SnNb2N4 in Cmcm, (023) surface / an ML model of the study of adsorption in HSE06 (starting from r²SCAN's structures) / adsorption energy E$_{ads}$ of S at the HSE06 level: -0.55 eV
Hf2NiRu in Fm-3m, neutral Ru vacancy, Ru-rich / ML-r2SCAN / formation energy: 2.28 eV